Estimated by a model fitted to DFT

Calculations on Fddd TiGe2(010) on Fm-3m La(111) with ML-estimated r²SCAN+rVV10 yield a work of separation of 2.45 J/m².
Calculations on orthorhombic RuSb₂(101) grown on orthorhombic CaSc₂O₄(001) with ML-estimated r²SCAN+rVV10 yield a work of separation of 1.03 J/m².
With ML-estimated r²SCAN+rVV10, we obtain for tetragonal CuAu(110) grown on cubic TiIr₃(111) a work of separation of 3.64 J/m².
Calculations on cubic C(110) grown on rhombohedral ZnTiO₃(101̄4) with ML-estimated r²SCAN+rVV10 yield a work of separation of 1.42 J/m².